The numbers that follow are not calculations or measurements: all are machine-learned estimates of what the specified method would give. Some random noise has been added.

For F occupying one O site and Cu at an interstitial site in adjacent positions in the MgO (Fm-3m) lattice (remark: all defects neutral), the defect-pair binding energy expected from surrogate HSE06 is 0.3 eV.
If you need the neutral-pair binding energy (positive when the pair is more stable than its separate neutral parts) for the B interstitial as a nearest neighbour of the Ca-on-Si substitution in SiGe, ordered as zinc blende (the real alloy is random), surrogate HSE06 gives about 3.7 eV.
The neutral-pair binding energy (positive when the pair is more stable than its separate neutral parts) that surrogate HSE06 assigns to Hf at a site normally held by Zn immediately neighbouring Br substituting for S in zinc-blende ZnS is -0.1 eV.
Entry for substitutional Ga at the Si(001) face beneath a layer of amorphous Al0.6Si0.4O1.7 (remark: an idealized interface; a learned potential made the glass): surrogate r2SCAN interface segregation energy (referenced to the dopant inside the semiconductor, negative if the best interface site attracts it) = 0.24 eV.
Going by surrogate HSE06, the pair dissociation energy (energy needed to split the neutral pair into isolated neutral defects) for the nearest-neighbour configuration of H at a site normally held by O and H occupying one O site in ZnO (P63mc) should be -0.1 eV.
Question: For one Pd atom in place of a host Ge atom directly beside one Pd atom in place of a host Ge atom in SiGe, ordered as zinc blende (the real alloy is random), what is the association energy (energy released on pairing, with all species neutral) in surrogate HSE06? Answer: about -0.2 eV.
Turning to PdSn4 on Si(110) with a single Pt interstitial at the interface (remark: an idealized interface), the surrogate r2SCAN bulk-to-interface transfer energy (dopant energy at the best interface site minus that in the semiconductor) amounts to about -1.9 eV.
If you need the defect binding energy (pair and separate parts all uncharged, positive means bound) for Pt at a site normally held by Ge next to La substituting for Ge in SiGe, ordered as zinc blende (the real alloy is random), surrogate HSE06 gives 1.4 eV.
Going by surrogate HSE06, the neutral-pair binding energy (positive when the pair is more stable than its separate neutral parts) for substitutional Sb on the C site as a nearest neighbour of Cr at an interstitial site in 3C-SiC should be 0.3 eV.
The predicted interfacial dopant segregation energy for Sn occupying one Si site at the interface that Si(001) forms with Ca (remark: an idealized interface), using surrogate r2SCAN, is -1.43 eV.
With exchange and correlation described by surrogate r2SCAN+rVV10, the relaxed work of separation for In(101) on Nb-ended aluminium diboride-type NbB2(0001) with 4.0 atoms of Ti per square nanometre where the two meet (remark: this method has passed no lab check, and failed one on pairs that react) is 3.9 J/m2.
Next is a substitutional Ga atom in the interfacial region of V3Ge/Si(111) (remark: an idealized interface), where surrogate r2SCAN puts the dopant segregation energy at -0.9 eV.
Question: For an extra C atom between lattice sites adjacent to S substituting for As in AlAs (remark: all defects neutral), what is the pairwise binding energy in surrogate HSE06? Answer: 1.8 eV.
